compound  theory  remark  threshold shift [V]
amorphous SiO₂/HfO₂ gate stack with 75% Th–25% Rb oxide dipole layer  ML-r2SCAN meta-GGA  a learned potential made the glass; this method failed a lab check; the HfO2 is largely crystalline  -0.840
amorphous SiO₂/HfO₂ gate stack with 75% Sc–25% Sr oxide dipole layer  ML-r2SCAN meta-GGA  a learned potential made the glass; this method failed a lab check; the HfO2 is largely crystalline  -0.453
amorphous SiO₂/HfO₂ gate stack with 75% Mo–25% Th oxide dipole layer  ML-r2SCAN meta-GGA  a learned potential made the glass; this method failed a lab check; the HfO2 is largely crystalline  -0.264
amorphous SiO₂/HfO₂ gate stack with 50% Ce–50% Ga oxide dipole layer  ML-r2SCAN meta-GGA  a learned potential made the glass; this method failed a lab check; the HfO2 is largely crystalline  -0.279
amorphous SiO₂/HfO₂ gate stack with 75% Th–25% Sc oxide dipole layer  ML-r2SCAN meta-GGA  a learned potential made the glass; this method failed a lab check; the HfO2 is largely crystalline  -0.336
amorphous SiO₂/HfO₂ gate stack with 50% Gd–50% Zr oxide dipole layer  ML-r2SCAN meta-GGA  a learned potential made the glass; this method failed a lab check; the HfO2 is largely crystalline  -0.257
a-SiO₂/a-HfO₂ interface with NaO_x interlayer  ML-r2SCAN meta-GGA  a learned potential made the glass; this method failed a lab check; the HfO2 is largely crystalline  -1.634
amorphous SiO2/HfO2 with an oxide layer of 75% Pb and 25% Sn  ML-r2SCAN meta-GGA  a learned potential made the glass; this method failed a lab check; the HfO2 is largely crystalline  -0.720
amorphous SiO₂/HfO₂ gate stack with 50% Tb–50% Tm oxide dipole layer  ML-r2SCAN meta-GGA  a learned potential made the glass; this method failed a lab check; the HfO2 is largely crystalline  -0.329
a-SiO₂/a-HfO₂ interface with TlO_x interlayer  ML-r2SCAN meta-GGA  a learned potential made the glass; this method failed a lab check; the HfO2 is largely crystalline  -1.157
amorphous SiO₂/HfO₂ gate stack with 75% Ta–25% Tc oxide dipole layer  ML-r2SCAN meta-GGA  a learned potential made the glass; this method failed a lab check; the HfO2 is largely crystalline  -0.316
amorphous SiO₂/HfO₂ gate stack with 50% Sn–50% Te oxide dipole layer  ML-r2SCAN meta-GGA  a learned potential made the glass; this method failed a lab check; the HfO2 is largely crystalline  -0.415
amorphous SiO₂/HfO₂ gate stack with 75% Sm–25% Mg oxide dipole layer  ML-r2SCAN meta-GGA  a learned potential made the glass; this method failed a lab check; the HfO2 is largely crystalline  -0.477
amorphous SiO₂/HfO₂ gate stack with 75% Nb–25% Te oxide dipole layer  ML-r2SCAN meta-GGA  a learned potential made the glass; this method failed a lab check; the HfO2 is largely crystalline  -0.476
amorphous SiO₂/HfO₂ gate stack with 75% Pm–25% Ce oxide dipole layer  ML-r2SCAN meta-GGA  a learned potential made the glass; this method failed a lab check; the HfO2 is largely crystalline  -0.526
amorphous SiO₂/HfO₂ gate stack with 50% Ba–50% Lu oxide dipole layer  ML-r2SCAN meta-GGA  a learned potential made the glass; this method failed a lab check; the HfO2 is largely crystalline  -0.869
amorphous SiO₂/HfO₂ gate stack with 50% La–50% Tm oxide dipole layer  ML-r2SCAN meta-GGA  a learned potential made the glass; this method failed a lab check; the HfO2 is largely crystalline  -0.456
amorphous SiO₂/HfO₂ gate stack with 75% Ti–25% Nb oxide dipole layer  ML-r2SCAN meta-GGA  a learned potential made the glass; this method failed a lab check; the HfO2 is largely crystalline  -0.121
amorphous SiO₂/HfO₂ gate stack with 75% Sn–25% Ra oxide dipole layer  ML-r2SCAN meta-GGA  a learned potential made the glass; this method failed a lab check; the HfO2 is largely crystalline  -0.422
amorphous SiO₂/HfO₂ gate stack with 75% Ce–25% In oxide dipole layer  ML-r2SCAN meta-GGA  a learned potential made the glass; this method failed a lab check; the HfO2 is largely crystalline  -0.422
amorphous SiO₂/HfO₂ gate stack with 50% Sr–50% Eu oxide dipole layer  ML-r2SCAN meta-GGA  a learned potential made the glass; this method failed a lab check; the HfO2 is largely crystalline  -0.830
amorphous SiO₂/HfO₂ gate stack with 50% Be–50% Ga oxide dipole layer  ML-r2SCAN meta-GGA  a learned potential made the glass; this method failed a lab check; the HfO2 is largely crystalline  0.127
amorphous SiO2/HfO2 with an oxide layer of 50% Ho and 50% Nb  ML-r2SCAN meta-GGA  a learned potential made the glass; this method failed a lab check; the HfO2 is largely crystalline  -0.149
amorphous SiO2/HfO2 with an oxide layer of 75% Be and 25% Po  ML-r2SCAN meta-GGA  a learned potential made the glass; this method failed a lab check; the HfO2 is largely crystalline  -0.409